Approximate values from a learned model for materials that may not exist:

an ML model of a learned potential gives amorphous Si0.64Al0.32Ti0.04O1.84 a mass per unit volume of 2.34 g cm⁻³.

an ML model of a learned potential gives amorphous Ge21S72Si7 a mass per unit volume of 2.11 g cm⁻³.

an ML model of a learned potential gives amorphous S57Y33Al10 oxynitride with 9% N a mass per unit volume of 3.67 g cm⁻³.

an ML model of a learned potential predicts that amorphous GeTaOxNy (Ge:Ta = 67:33, O:N = 79:21) has a mass per unit volume of 4.99 g cm⁻³.

an ML model of a learned potential gives amorphous Si0.84Sr0.13Y0.03O1.855 a mass per unit volume of 2.58 g cm⁻³.

an ML model of a learned potential predicts that amorphous As24Se11Sn10Te55 has a mass per unit volume of 5.48 g cm⁻³.

an ML model of a learned potential gives amorphous AlSiOxNy (Al:Si = 77:23, O:N = 73:27) a mass per unit volume of 2.90 g cm⁻³.

an ML model of a learned potential predicts that amorphous Si55Al45 oxynitride with 33% N has a mass per unit volume of 2.76 g cm⁻³.

an ML model of a learned potential gives amorphous Ga7Ge29S35Se12Si17 a mass per unit volume of 3.19 g cm⁻³.

an ML model of a learned potential predicts that amorphous YSiAlOxNy (Y:Si:Al = 43:32:25, O:N = 89:11) has a mass per unit volume of 3.90 g cm⁻³.

an ML model of a learned potential gives amorphous Al59Mg41 oxynitride with 30% N a mass per unit volume of 2.89 g cm⁻³.

an ML model of a learned potential gives amorphous Te62Al22La16 oxide a mass per unit volume of 4.65 g cm⁻³.